Machine-learning estimates, not calculations

Ta(110) in contact with NbSi2(11−21) was studied in estimated r2SCAN+rVV10 (remark: this method has passed no lab check, and failed one on pairs that react), where its work of separation (WoS) equals 4.4 J/m². Within estimated r2SCAN+rVV10, cubic Ca3SnO(100) on top of B1 CdO(100) is found to have a work of interfacial separation of 1.3 J/m². P42/mnm IrO2(100) on Pnma LaGaO3(100) was studied in estimated r2SCAN+rVV10 (remark: this method failed a lab check: work of separation), where its work of interfacial separation equals 3.2 J/m². AlB2-type ThNi2(0001) on top of B2 LiTl(100) was studied in estimated r2SCAN+rVV10, where its work of interfacial separation equals 2.3 J/m². P4/mmm TiAl(101) on Fd-3m ZnCr2O4(111) was studied in estimated r2SCAN+rVV10 (remark: this method failed a lab check: work of separation), where its work of interfacial separation equals 2.8 J/m². Within estimated r2SCAN+rVV10, C2/m Ga2O3(100) on Pnma NdRhO3(011) is found to have a work of interfacial separation of 1.4 J/m². Within estimated r2SCAN+rVV10, face-centered cubic Pt(111) on top of cubic LaCd(111) is found to have a work of interfacial separation of 3.9 J/m². Within estimated r2SCAN+rVV10, Pb(001) in contact with α-cristobalite-structured SiO2(001) (remark: this method failed a lab check: a work of adhesion's change between two substrates) is found to have a work of separation (WoS) of 0.8 J/m². Within estimated r2SCAN+rVV10, P-3m1 CaMg2N2(10-11) on I41/a SrZnF4(101) is found to have a work of interfacial separation of 1.6 J/m². Within estimated r2SCAN+rVV10, Fm-3m Ni(111) on P4/nmm BaHCl(001) (remark: this method failed a lab check: work of separation) is found to have a work of interfacial separation of 0.6 J/m². Na(110) on CaMoO4(001) (scheelite structure) was studied in estimated r2SCAN+rVV10 (remark: this method failed a lab check: a work of adhesion's change between two substrates), where its work of separation (WoS) equals 0.6 J/m². cubic ScAl3(100) on top of tetragonal Nb4N5(100) was studied in estimated r2SCAN+rVV10, where its work of interfacial separation equals 2.6 J/m².